Machine-learning estimates, not calculations

| Formula | Space group | Case | Functional | Remark | Result |
|---|---|---|---|---|---|
| 4H-carborundum | P63mc, No. 186 | substitutional B impurity at the C site adjacent to the vanadium interstitial | ML-estimated HSE06 | shallow levels aren't counted | trap level Et − Ev (0/-) 3.07 eV |
| bixbyite In2O3 | Ia-3 | one F atom in an interstitial position immediately neighbouring one Be atom in place of a host In atom | surrogate HSE06 | - | fixed-charge binding energy for Be_In(0) + F_i(-1) → Be_In–F_i(-1) 0.58 eV |
| beta-trisilicon tetranitride | - | interstitial vanadium next to a tin atom occupying a silicon lattice site | estimated HSE06 | - | pair binding energy for neutral defects (energy released on pairing) 1.48 eV |
| ZnTe | F-43m | vacancy-mediated tungsten diffusion, zinc-blende, on Zn's site, paired with a vacancy of Zn, charge +2 | surrogate r2SCAN | - | migration barrier 1.82 eV |
| fluorite CeO2 | - | Ca on Ce's site next to a vacancy of Ce | ML-estimated HSE06 | - | binding energy (positive if they attract) (Ca_Ce(-2) + v_Ce(-4) → Ca_Ce–v_Ce(-6)) -0.72 eV |
| alpha-Al2O3 | - | 1NN complex of a single P atom replacing O with a single Cl atom replacing O | ML-predicted HSE06 | shallow levels aren't counted | 0/-2 level, VBM-referenced 7.96 eV |
| wurtzite GaN | - | 1NN complex of one As atom in place of a host N atom with one Y atom in place of a host Ga atom | surrogate HSE06 | - | neutral-state association energy -0.37 eV |
| wurtzite AlN | - | first-neighbour pair formed by Sr occupying one Al site and Be at a site normally held by Al | ML-HSE06 | shallow levels aren't counted | transition level above valence band (-1/-2) 2.25 eV |
| anatase TiO2 | - | Hf_Ti-F_i complex | surrogate HSE06 | shallow levels aren't counted | transition level below conduction band (0/-1) 2.55 eV |
| diamond cubic Si | Fd-3m | nearest-neighbour configuration of Si at an interstitial site and an extra Si atom between lattice sites | ML-predicted HSE06 | - | pair binding energy (Si_i(0) + Si_i(+1) → Si_i–Si_i(+1)) 3.39 eV |
| hafnon, HfSiO4 | - | N on the O site next to Ni substituting for Si | surrogate HSE06 | - | charge-conserving binding energy for N_O(+3) + Ni_Si(0) → N_O–Ni_Si(+3) 3.91 eV |
| HfZrO4 | Pc | N_i interstitial beside In replacing a Hf atom, an ordered alloy | ML-estimated HSE06 | shallow levels aren't counted | distance of the -2/-4 level below the conduction band 0.05 eV |
| cuprite (Cu2O) | - | Ag on Cu's site next to As on Cu's site | surrogate HSE06 | - | pair binding energy (Ag_Cu(0) + As_Cu(+2) → Ag_Cu–As_Cu(+2)) 0.16 eV |
| monoclinic Ga2O3 | - | complex of a W_Ga substitution and an O interstitial | surrogate HSE06 | shallow levels aren't counted | location of ε(+3/+1) above the valence band edge 1.48 eV |
| zinc-blende AlAs | F-43m | Cl_As-K_Al complex | ML-estimated HSE06 | - | binding energy (positive if they attract) (Cl_As(0) + K_Al(-2) → Cl_As–K_Al(-2)) 1.32 eV |
| zinc-blende CdTe | - | Al_Cd substitutional defect and a single K interstitial on neighbouring sites | ML-predicted HSE06 | - | energy released by the reaction Al_Cd(+1) + K_i(+1) → Al_Cd–K_i(+2) -0.29 eV |
| zinc-blende GaP | - | boron substituting for gallium paired with titanium in place of one gallium atom | ML-predicted HSE06 | - | binding energy evaluated at mid-gap 0.06 eV |
| α-quartz SiO2 | - | Hf on Si's site next to Te on O's site | surrogate HSE06 | - | binding energy (attraction positive) for Hf_Si(0) + Te_O(-1) → Hf_Si–Te_O(-1) 0.94 eV |
| wurtzite BeO | - | Ge on Be's site next to P on O's site | ML-HSE06 | - | binding energy (positive if they attract) (Ge_Be(-2) + P_O(-1) → Ge_Be–P_O(-3)) 0.4 eV |
| polar orthorhombic HfO2 | - | one Fe atom in place of a host Hf atom directly beside Sr occupying one Hf site | ML-predicted HSE06 | shallow levels aren't counted | +1/0 thermodynamic level (from VBM) 0.71 eV |
| SiGe, ordered as zinc blende (the real alloy is random) | - | 1NN complex of S on the Si sublattice with the H interstitial | estimated HSE06 | - | binding energy evaluated at the conduction band's bottom 0.59 eV |
| BAs | - | mobile interstitial Zr carrying total charge +1, zinc-blende | ML-r2SCAN | - | migration barrier 3.01 eV |
| ZB GaAs | - | Te_As substitution beside Be substituting for Ga | surrogate HSE06 | - | binding energy for all-neutral constituents 1.83 eV |
| monoclinic ZrO2 | P21/c | Al-on-Zr substitution in the first coordination shell of an extra Na atom between lattice sites | ML-HSE06 | - | binding energy associated with Al_Zr(0) + Na_i(+1) → Al_Zr–Na_i(+1) 0.77 eV |
| TiN | Fm-3m | silver migration by the vacancy mechanism, rock-salt, on N's site, paired with a vacancy of N | estimated r2SCAN | - | energy barrier for diffusion (excluding formation) 4.37 eV |
| cubic BN | - | nearest-neighbour configuration of the Mg-on-B substitution and one F atom in an interstitial position | ML-predicted HSE06 | - | energy lowering upon pairing, Mg_B(-1) + F_i(0) → Mg_B–F_i(-1) 1.24 eV |
| rhombohedral YOF | - | Mn_Y–V_Y complex carrying total charge -1 | ML-r2SCAN | - | migration barrier 3.15 eV |
| romarchite (SnO) | - | Al on the Sn sublattice directly beside the P-on-O substitution | ML-predicted HSE06 | - | stabilization energy of the pair in Al_Sn(+1) + P_O(-1) + h⁺ → Al_Sn–P_O(+1) 0.74 eV |
| CuAu-type InGaAs2 | - | Zr on the In site next to an In vacancy, an ordered alloy | estimated HSE06 | - | binding energy in the neutral charge state 0.98 eV |
| bulk 2H-WS2 | - | Sn substituting for W beside As on the W site | surrogate HSE06 | - | binding energy associated with As_W(-1) + Sn_W(0) → As_W–Sn_W(-1) 0.07 eV |
| InGaZnO4 | P2/m | Ca_Ga-Si_Ga pair, an ordered alloy | ML-HSE06 | - | reaction energy gain for Ca_Ga(0) + Si_Ga(+1) → Ca_Ga–Si_Ga(+1) 0.37 eV |
| wurtzite ZnO | - | Cu on the Zn sublattice paired with one Be atom in place of a host Zn atom at nearest-neighbour distance | ML-predicted HSE06 | - | binding energy (positive if they attract) (between neutral defects) 0.12 eV |